formula  space group  system  method  remark  result
KNbO3/PbSnO3 on NdScO3(001)  -  -  an ML model of a dielectric-dependent hybrid with spin–orbit coupling  this method failed a lab check  electron barrier from the first layer into the second 0.6 eV
V5CAs3  P63/mcm  (0001) surface  ML-r2SCAN meta-GGA  -  work function 3.9 eV
InNa7Se20  Cm  (10-1) surface  ML-r2SCAN+rVV10  -  surface energy 0.3 J/m²
CsNb3Ge5  No. 191  -  ML-r2SCAN+rVV10  -  formation energy -0.3 eV per atom
NaGd4AlMoO11  No. 14  -  ML-r2SCAN meta-GGA  -  mean electron effective mass 7 electron masses
ZnGeAs2  I-42d  P on Ge's site  ML-DD-RSH-CAM  further charges may be stable  transition level above valence band (0/-1) 1.3 eV
Sr5ScNb4N3O12  No. 36  -  ML-r2SCAN meta-GGA  without LO-TO splitting  highest zone-center phonon frequency 953 cm⁻¹
Mo alloyed with Os (T = 450 K)  -  -  ML-r2SCAN meta-GGA  -  free energy of segregation to grain boundaries -0.9 eV
SrBe2N2  No. 140  substitutional boron on the nitrogen site, optimal growth conditions for forming the defect  ML-r2SCAN with HSE06 band edges  further charges may be stable  formation energy with Fermi level in mid gap 3.2 eV
Li4IrTcO6  No. 5  -  ML-HSE06 hybrid DFT  -  estimated band gap 2.0 eV
Fe(110)–antifluorite-structured Na2O(111) interface  -  -  ML-r2SCAN+rVV10 with HSE06 band edges  -  electron barrier 2.4 eV
CuCrHfO4  Imma  -  ML-r2SCAN meta-GGA  -  bulk modulus 168 GPa
Zr2Zn4GaGe3  P-4m2  -  ML-r2SCAN meta-GGA  -  formation energy -0.3 eV per atom
TaMnAl6  No. 123  -  ML-r2SCAN meta-GGA  -  estimated band gap 0.0 eV
Pb2OsTcO6  Imma  (010) surface  ML-r2SCAN meta-GGA  -  work function 4.2 eV
Zn3In2Cu12Ni9  No. 2  neutral zinc vacancy defect, μ_Zn at the Zn-rich limit  ML-r2SCAN meta-GGA  -  formation energy 1.4 eV
Hg0.0625Zn0.9375S0.4375Se0.5625/InGaP (In fraction 0.5) heterostructure on a (001) In0.625Al0.375P substrate  -  -  ML-HSE06 with spin–orbit coupling  this method failed a lab check  electron barrier from the first layer into the second 0.1 eV
a-SrSiScON (25.1 at.% Sr, 16.3 at.% Si, 2.6 at.% Sc, 44.8 at.% O and 11.2 at.% N)  -  -  ML-HSE06 hybrid DFT  a learned potential made the glass  estimated gap with tail states 3.7 eV
KNa2Bi9Se12  No. 12  -  ML-r2SCAN+rVV10, from the Fermi surface  -  mean plasma frequency 2.5 eV
Nb7Zn8Fe7MoOs8Pt  No. 1  -  ML-HSE06 hybrid DFT  -  estimated band gap 0.0 eV
NaCuMnSe2  No. 156  -  ML-r2SCAN meta-GGA  -  bulk modulus 44 GPa
SrCu4SnO(PO4)4  P4212  -  ML-r2SCAN and HSE06  -  static dielectric constant 8
Cu3Au(111)–orthorhombic perovskite-structured LaGaO3(120) interface  -  -  ML-r2SCAN+rVV10  this method failed a lab check  work of separation 1.0 J/m²
amorphous Ho0.9Tm0.1O1.5 on GaN  -  -  ML-r2SCAN with hybrid band edges  a learned potential made the glass; this method failed a lab check; 4f levels left out  electron barrier 1.3 eV
HgGa4As4Te  No. 44  -  ML-r2SCAN+rVV10  -  estimated band gap 0.4 eV
SiGe3 channel with an a-Y0.8Zr0.2O1.2La0.13 dielectric  -  -  ML-r2SCAN with hybrid band edges  a learned potential made the glass; this method failed a lab check  electron barrier 2.0 eV
Rb4BaCaNp2Te8  No. 10  -  ML-r2SCAN+rVV10  -  formation energy -1.5 eV per atom
GaSb/Al0.875Ga0.125As0.5Sb0.5 heterostructure on a (110) InP substrate  -  -  ML-HSE06 with spin–orbit coupling  this method failed a lab check  electron barrier from the first layer into the second 0.1 eV
ZrSi2/InGaAs2(110) interface  -  -  ML-r2SCAN with HSE06 band edges  this method failed a lab check  electron barrier -0.1 eV
BePdI6  C2221  (100) surface  ML-r2SCAN meta-GGA  -  ionization potential 6.2 eV
HfRh6Mg5  Cmmm  -  ML-r2SCAN meta-GGA  -  bulk modulus 142 GPa
KTl2VSe4  No. 121  -  ML-r2SCAN+rVV10  -  hole mass 0.8 m_e